Crystal; Space group; Theory; Result
tetragonal TaNiB₁₁Ru; I-4, no. 82; ML-r2SCAN; cell volume per atom 8.20 Å³ per atom
Ba7LaV4Ag8; C2/c; ML-r2SCAN; B 28 GPa
tetragonal BaZrSb₂O₈; I-4m2, no. 119; ML-r2SCAN; widest gap in the phonon density of states 156 cm⁻¹
rhombohedral LaCaNO; R3m, no. 160; ML-r2SCAN shifted to the HSE06 gap; optical anisotropy Δn (589 nm) 0.151
monoclinic IrY₃Sr; P2₁/m, no. 11; ML-r2SCAN; saturation magnetization 0.029 T
orthorhombic Ba₅Fe₉Co₆SbRu₂; Imm2, no. 44; ML-r2SCAN; reflectance at 633 nm 51.2 %
Pt2Au3Zn4; C2/m; ML-r2SCAN; real part of the dielectric function at 633 nm -12.0
film of tristrontium silicate (101) (P4/ncc) on InGaAs₂(100) (P-4m2) [zincblende (110)]; -; ML-r2SCAN+rVV10; shortest interfacial contact distance 1.89 Å